Estimates, from a fitted model

# ML-estimated energy gap [eV]; ML-estimated formation enthalpy [eV per atom]
Bi1.37In0.63Se3, 0.68 -0.40
BaSb2P2O11, 4.08 -2.33
Rb3Ga3SnTe7, 1.25 -0.72
Be3ZnGeP2N6, 4.66 -0.88
Ba3As2S8, 2.44 -1.32
AsBr3Cd3, 2.15 -0.75
In1.6Cu0.1Se2.9, 1.40 -0.57
LaAgO2, 3.60 -2.40
Ama2 BaMgSnS4, 2.92 -1.43
Pnma RbFe0.94Ni0.06PO4, 3.13 -2.33
Al0.95Ga0.05Cl3, 6.59 -1.82
Lu2ZnO4, 4.60 -3.27
AgLaGeSe4, 1.93 -1.02
Ga0.3In1.7Se3, 1.92 -0.67
Ba1.6Ge0.4As2Se5, 1.46 -0.96
CrAgS0.6Se1.4, 0.60 -0.56
Li2Mn3CdO8, 1.59 -1.95
K0.95In0.05CeS3, 2.15 -1.77
R3m Ge5Te2.4SeO1.6, 0.86 -0.45
Y2ZnS4, 2.78 -1.99
MnAsS, 1.18 -0.60
Ta1.7P0.3PdS6, 1.07 -0.81
RbSb3S5, 1.89 -0.53
K6La2Cr3N2O20, 2.51 -2.06